Surrogate-model predictions

formula & space group & case & theory & result \\
\hline
wurtzite ZnO & - & P interstitial with charge -1 & estimated r2SCAN & rate-limiting migration barrier 1.14 eV \\
Co & - & As_Co–V_Co pair, hcp & ML-estimated r2SCAN & migration enthalpy 0.79 eV \\
SiC & F-43m & interstitial Zn diffusion, 3C, charge 0 & estimated r2SCAN & migration enthalpy 1.49 eV \\
SnO & - & W in interstitial configuration, q = +6, tetragonal & surrogate r2SCAN & activation energy for migration 1.5 eV \\
MgO & Fm-3m & Na atom at an interstitial site in charge state +1, rock-salt & ML-estimated r2SCAN & kinetic barrier to long-range diffusion 1.02 eV \\
TiO2 & I41/amd & Zn hopping via vacancies, anatase, on Ti's site, paired with a vacancy of Ti, charge -4 & surrogate HSE06 & energy barrier for diffusion (excluding formation) 2.27 eV \\
GeO2 & P3121 & Mn_i in charge state +1, α-quartz & ML-HSE06 & migration barrier 0.28 eV \\
zinc-blende ZnS & - & diffusing W interstitials carrying total charge +2 & ML-r2SCAN & rate-limiting migration barrier 1.1 eV \\
wurtzite BeO & - & interstitial Hf atom carrying total charge +4 & ML-predicted HSE06 & migration energy 2.78 eV \\
zircon, ZrSiO4 & - & Zn(i)(+2) & surrogate HSE06 & rate-limiting migration barrier 0.1 eV \\
Si & Fd-3m & interstitial Nb diffusion, diamond-cubic, charge -1 & estimated HSE06 & migration barrier 2.05 eV \\
CdTe & - & Si_Te bound to a nearest-neighbour Te vacancy, q = 0, zinc-blende & ML-HSE06 & long-range migration barrier 1.35 eV \\
hexagonal La2O3 & - & Pd on interstitial sites, q = +1 & surrogate HSE06 & rate-limiting migration barrier 0.79 eV \\
zinc-blende ZnTe & - & -2 state of the interstitial Si atom & ML-r2SCAN & migration barrier 0.74 eV \\
ZrO2 & P42/nmc & migration of interstitial Au, tetragonal, charge +1 & surrogate r2SCAN & migration barrier 1.54 eV \\
Cu2O & Pn-3m & Fe_int(+1), cuprite & surrogate r2SCAN & migration barrier 0.43 eV \\
Au & Fm-3m & Li migration by the vacancy mechanism, fcc, on Au's site, paired with a vacancy of Au & surrogate r2SCAN & kinetic barrier to long-range diffusion 0.39 eV \\
WSe2 & - & Sb_int, q = -1, bulk 2H & ML-HSE06 & kinetic barrier to long-range diffusion 1.26 eV \\
AlN & - & Ti interstitial [0], wurtzite & ML-predicted r2SCAN & migration barrier 2.26 eV \\
HfO2 & Pca21 & Se migration by the vacancy mechanism, polar orthorhombic, on O's site, paired with a vacancy of O, charge +2 & surrogate r2SCAN & energy barrier for diffusion (excluding formation) 2.01 eV \\
ZrN & Fm-3m & Ge(Zr) diffusing via V(Zr), rock-salt & ML-predicted r2SCAN & kinetic barrier to long-range diffusion 3.11 eV \\
Si3N4 & - & Ba interstitial with charge +2, β-phase & surrogate r2SCAN & long-range migration barrier 0.22 eV \\
rock-salt TiC & - & substitutional Cu on the C sublattice diffusing with a C vacancy & ML-r2SCAN & long-range migration barrier 4.5 eV \\
Ga2O3 & C2/m & C_O–V_O complex [+2], β-phase & ML-estimated r2SCAN & migration barrier 2.28 eV \\
θ-Al2O3 & - & interstitial Sb in the +1 charge state & ML-r2SCAN & long-range migration barrier 0.47 eV \\
fluorite CaF2 & - & Zr interstitial with charge +4 & ML-estimated HSE06 & migration enthalpy 2.88 eV \\
zinc-blende InP & - & N_int [-3] & ML-predicted HSE06 & activation energy for migration 1.66 eV \\
GaAs & - & +2 state of Hf in interstitial configuration, zinc-blende & ML-r2SCAN & hopping barrier for long-range diffusion 1.84 eV \\
TaC & - & Ga_C–V_C pair, rock-salt & estimated r2SCAN & energy barrier for diffusion (excluding formation) 4.12 eV \\
bulk 2H-MoS2 & - & interstitial In atoms carrying total charge +3 & estimated r2SCAN & migration barrier 1.29 eV \\
Sc2O3 & Ia-3 & Ta migration by the vacancy mechanism, bixbyite, on Sc's site, paired with a vacancy of Sc, charge -1 & estimated HSE06 & migration barrier 3.43 eV \\
Y2O3 & Ia-3 & W migration by the vacancy mechanism, bixbyite, on Y's site, paired with a vacancy of Y, charge -2 & ML-HSE06 & migration barrier 2.96 eV \\